crystal & symmetry & theory & remark & result \\
\hline
orthorhombic CaGd2S3Te & Pnma & ML-DFT (r2SCAN) & without LO-TO splitting & maximum zone-center phonon frequency (no LO-TO splitting) 310 cm-1 \\
MgI2(0001)/SmSF(001) stack & - & ML-r2SCAN+rVV10 & this method failed a lab check & work of separation 0.25 J/m^2 \\